Values estimated by a neural network for possibly hypothetical materials (not calculations).

Crystal, Theory, Φ_Bn [eV]
Au(001) deposited on TeO2(101), ML-r2SCAN+rVV10 with HSE06 band edges, 1.77
Zn(0001) deposited on Zr-terminated SrZrO3(010), ML-r2SCAN+rVV10 with HSE06 band edges, 1.88
CoAl(110) on YF3(111) (β-YF3 structure), ML-r2SCAN+rVV10 with HSE06 band edges, 3.85
Al3Sc(111) deposited on diamond-type C(111), ML-r2SCAN+rVV10 with HSE06 band edges, 3.88
V(110) deposited on MgCO3(10−14), ML-r2SCAN+rVV10 with HSE06 band edges, 2.18
Fe(110) deposited on SrO(110), ML-r2SCAN+rVV10 with HSE06 band edges, 1.22
Fe(110) on KBr(001) (rock salt structure), ML-r2SCAN+rVV10 with HSE06 band edges, 1.86
Pt3Sn(111) on LiGaO2(100) (β-NaFeO2 structure), ML-r2SCAN+rVV10 with HSE06 band edges, 2.27
La(111) deposited on Sr-terminated SrZrO3(101), ML-r2SCAN+rVV10 with HSE06 band edges, 0.75
TiN(001) deposited on B2O3(01−11), ML-r2SCAN+rVV10 with HSE06 band edges, 1.88
Rh(111) deposited on β-gallia-type Ga2O3(010), ML-r2SCAN+rVV10 with HSE06 band edges, 1.39
Ag(111) deposited on BeAl2O4(101), ML-r2SCAN+rVV10 with HSE06 band edges, 4.83
Cu(111) deposited on Sr-terminated SrZrO3(010), ML-r2SCAN+rVV10 with HSE06 band edges, 2.11
CoAl(110) deposited on YAlO3(001), ML-r2SCAN+rVV10 with HSE06 band edges, 3.39
Mo(110) deposited on BaSO4(100), ML-r2SCAN+rVV10 with HSE06 band edges, 2.90
In(101) deposited on PbWO4(001), ML-r2SCAN+rVV10 with HSE06 band edges, 0.95
NiAl(110) deposited on PbWO4(101), ML-r2SCAN+rVV10 with HSE06 band edges, 1.74
Bi(0001) deposited on MgO(110), ML-r2SCAN+rVV10 with HSE06 band edges, 3.68
Bi(0001) deposited on ZrO2-terminated BaZrO3(001), ML-r2SCAN+rVV10 with HSE06 band edges, 2.42
Hf(0001) deposited on zinc blende-type SiC(110), ML-r2SCAN+rVV10 with HSE06 band edges, 0.51
Ta(110) deposited on Na2O(111), ML-r2SCAN+rVV10 with HSE06 band edges, 2.33
Hf(0001) deposited on LaOBr(001), ML-r2SCAN+rVV10 with HSE06 band edges, 1.06
Li(110) deposited on LaScO3(100), ML-r2SCAN+rVV10 with HSE06 band edges, 1.25
Pd(001) deposited on Ca-terminated CaZrO3(010), ML-r2SCAN+rVV10 with HSE06 band edges, 2.65
Nb(110) deposited on LaGaO3(120), ML-r2SCAN+rVV10 with HSE06 band edges, 1.74
La(111) on CaWO4(001) (scheelite structure), ML-r2SCAN+rVV10 with HSE06 band edges, 0.81
Zr(0001) deposited on Sc2O3(110), ML-r2SCAN+rVV10 with HSE06 band edges, 1.22
Co(0001) deposited on KTaO3(110), ML-r2SCAN+rVV10 with HSE06 band edges, -0.26
CuPd(110) on SiC(110) (zinc blende structure), ML-r2SCAN+rVV10 with HSE06 band edges, 0.79
CoAl(110) on BiOCl(001) (matlockite structure), ML-r2SCAN+rVV10 with HSE06 band edges, 0.03
Nb(110) deposited on Sr-terminated SrZrO3(101), ML-r2SCAN+rVV10 with HSE06 band edges, 0.84
Cr(110) deposited on YVO4(110), ML-r2SCAN+rVV10 with HSE06 band edges, 0.36